formula & space group & theory & result \\
\hline
Cu8SnS8 & P-4m2 & ML-hybrid DFT (HSE06) & estimated VBM–CBM gap 0.0 eV \\
CrTh2WN6 & Fm-3m & ML-PBEsol+SOC & resistivity ρ at 300 K 68 μΩ·cm \\